A fitted model's guesses for materials that may not exist (not calculations):

ML-r2SCAN meta-GGA run on monoclinic IrLa₆Zn₃ in P2₁/m, monoclinic finished: ρ0 × λ = 34.8 ×10⁻¹⁶ Ω m²
ML-r2SCAN meta-GGA run on rhombohedral P₄PoS₃Y₈ in R-3m, rhombohedral finished: ρ0 × λ = 23.0 ×10⁻¹⁶ Ω m²
ML-r2SCAN meta-GGA run on rhombohedral BiPt₂Sb₃ in R-3, rhombohedral finished: ρ0 × λ = 55.1 ×10⁻¹⁶ Ω m²
ML-r2SCAN meta-GGA run on orthorhombic AgCaMg in Pnma, orthorhombic finished: ρ0 × λ = 15.2 ×10⁻¹⁶ Ω m²
ML-r2SCAN meta-GGA run on monoclinic AlCoFeRu in C2/m, monoclinic finished: ρ0 × λ = 13.8 ×10⁻¹⁶ Ω m²
ML-r2SCAN meta-GGA run on Ti4Al6V8NiAu2 in R-3m finished: ρ0 × λ = 34.5 ×10⁻¹⁶ Ω m²
ML-r2SCAN meta-GGA run on tetragonal BGe₂Pd₂Y in P4/mmm, tetragonal finished: ρ0 × λ = 15.1 ×10⁻¹⁶ Ω m²
ML-r2SCAN meta-GGA run on Y2PdGa6 in Fm-3m finished: ρ0 × λ = 21.1 ×10⁻¹⁶ Ω m²